formula & symmetry & functional & predicted minimum direct band gap [eV] \\
\hline
Ag₂AuI₆ & No. 2 & ML-DFT (r2SCAN) & 0.55 \\
Ca₃MgSe₄ & No. 123 & ML-HSEsol & 3.02 \\